Output of a DFT surrogate for possibly hypothetical materials

We ran ML-r²SCAN+rVV10 with HSE06 band edges on orthorhombic Y4C5(010) on a cubic BaSnO3(100) substrate (remark: this method failed a lab check) and found that its Schottky barrier height for electrons is -0.77 eV.
We ran ML-DFT-HSE06 on NiAgF3 [R-3c] and found that its high-frequency relative permittivity is 2.77.
When SrLa2Si9Rh3 [I4mm] is calculated with ML-DFT-r2SCAN, the predicted E_gap is 0.00 eV.
When hexagonal Ti(0001) on a rhombohedral Bi2Se3(0001) substrate is calculated with ML-r²SCAN+rVV10 with HSE06 band edges (remark: this method failed a lab check), the Schottky barrier height for electrons is -0.57 eV.
When Co on Y's site in K9YNi3PO10 [I41/amd] (in the growth that favours it most) is calculated with ML-r²SCAN with HSE06 band edges (remark: further charges may be stable), the midgap formation energy is 0.99 eV.
When dilute substitutional oxygen in carbon [P63/mmc] is calculated with ML-r²SCAN+rVV10, the heat of solution ΔH_sol from the pure element is 3.23 eV.
We ran ML-r²SCAN+rVV10 with HSE06 band edges on Au(001)/Y2SiO5(001) and found that its Schottky barrier height for electrons is 4.09 eV.
When amorphous In46Ga41W13 oxide is calculated with ML-r²SCAN+rVV10 (remark: a learned potential made the glass), the mass density is 6.32 g cm⁻³.
When amorphous Ir45Si42La13 oxide is calculated with ML-DFT-r2SCAN (remark: a learned potential made the glass), the form. energy is -2.50 eV per atom.
We ran ML-r²SCAN on a learned potential's paths on Mg migration by the interstitial mechanism in MgTi2O5 [Cmcm] (charge: 2, path: the easiest) and found that its activation energy for migration is 0.95 eV.
When a-Ta15Hf14.4P1.2O69.4 is calculated with ML-r²SCAN+rVV10 (remark: a learned potential made the glass), the Young's modulus (Y) is 110 GPa.
When CaGeF6 [R-3] is calculated with ML-r²SCAN+U (remark: without LO-TO splitting), the maximum zone-center phonon frequency (no LO-TO splitting) is 645 cm-1.
When the NiMo–a-Al2O3 interface, with 7 O/nm² at the interface is calculated with ML-DFT-r2SCAN (remark: a learned potential made the glass), the unrelaxed W_sep is 1.88 J/m2.
When monolayer Bi2Se3 on Tl(0001) is calculated with ML-r²SCAN+rVV10 with HSE06 band edges (remark: this method failed a lab check), the Schottky barrier height for electrons is -0.89 eV.
We ran ML-HSE06 with spin-orbit coupling where it matters, averaged at 300 K, over all directions on ZnBeMg2Te2Se2 [Cm] and found that its ⟨m_h*⟩ (HSE06) is 0.55 m_0.
When AsSiSr [Cmcm] is calculated with ML-r²SCAN+rVV10, the formation energy per atom is -0.74 eV per atom.
We ran ML-DFT-HSE06 on C8H15NO6 [P1] and found that its high-frequency relative permittivity is 2.40.
We ran ML-r²SCAN+rVV10 on cubic PdAs2(100)/tetragonal MgGeAs2(110) (remark: this method failed a lab check) and found that its interface separation energy is 1.10 J/m2.
We ran ML-DFT-r2SCAN on Al2Au3Cu [C2/m] and found that its bulk modulus B is 137 GPa.
When the (112) surface of NbScNi2O6 [P21/c] (from the bulk band edges) is calculated with ML-r²SCAN+rVV10, the ionization potential is 6.83 eV.
When Mo3LiO2N2 [P21/m] is calculated with ML-r²SCAN+rVV10, from the Fermi surface, the mean plasma frequency is 2.50 eV.
When C2/m AlNbO4(001) on C2/m As2Te3(100) is calculated with ML-r²SCAN+rVV10 (remark: this method failed a lab check), the interface separation energy is 0.27 J/m2.
When fluorine substituting for sulfur in TiZnCuKSe3S [Ama2] is calculated with an ML model of the study of a defect (r²SCAN, against HSE06's band edges, with one trapped carrier's self-interaction removed) (remark: further charges may be stable), the defect formation energy E_f (E_F at midgap, most favorable chemical potentials) is 1.59 eV.
We ran ML-DFT (LDA) on Tc3TiN4 [Pm] and found that its formation energy per atom is -0.73 eV per atom.
We ran ML-r²SCAN+rVV10 on a-SiN0.176 (mass density 2.450 g cm⁻³) (remark: a learned potential made the glass) and found that its energy of formation from the elements is 0.00 eV per atom.
We ran ML-r²SCAN+rVV10 on a-Si31.5Hf6.9O30.8N30.8 (remark: a learned potential made the glass) and found that its energy of formation from the elements is -2.05 eV per atom.
We ran ML-r²SCAN with HSE06 band edges on Na on In's site in NaInO2 [C2/c] (in the growth that favours it most) (remark: further charges may be stable) and found that its midgap formation energy is 1.56 eV.
When C8H10O8P2U [P-1] is calculated with ML-DFT-HSE06, the predicted E_gap is 3.71 eV.
We ran ML-DFT-r2SCAN on the (211) surface of MgNd2BaSe5 [I4/mcm] (from the bulk band edges) (remark: 4f levels left out) and found that its ionization potential is 5.23 eV.
We ran ML-r²SCAN+U+rVV10 on Cu2MnCs6Cl15 [P4/mmm] and found that its electron effective mass is 1.63 m_0.
When pyrochlore gadolinium stannate (for T = 300 K) is calculated with ML-DFT-r2SCAN, the k_L (no isotope scattering) is 4.4 W/m·K.
When the (121) surface of Zr3As [I-4] is calculated with ML-DFT-r2SCAN, the γ_surf is 1.76 J/m2.